Surrogate-model predictions

HfZrO4 [Pc], B replacing a Zr atom beside Al in place of one Zr atom, an ordered alloy
functional: ML-HSE06
binding energy with pair and constituents neutral: 1.24 eV

monoclinic HfO2, substitutional Se on the O site directly beside Fe on the Hf sublattice
functional: estimated HSE06
fixed-charge binding energy for Fe_Hf(+1) + Se_O(+4) → Fe_Hf–Se_O(+5): 1.91 eV

3C-SiC, Ge_Si-V_C complex
functional: estimated HSE06
binding energy (attraction positive) for Ge_Si(0) + v_C(+1) → Ge_Si–v_C(+1): 0.48 eV

Si-I, first-neighbour pair formed by an extra Cu atom between lattice sites and one Te atom in place of a host Si atom
functional: surrogate HSE06
binding energy (positive if they attract) (Te_Si(0) + Cu_i(+1) → Te_Si–Cu_i(+1)): 0.59 eV